Estimates from a network trained on simulations

Calculations on monoclinic Gd$_5$Sr intermetallic (Cm) with ML-r2SCAN yield an elastic stiffness constant C$_{33}$ of 57 GPa.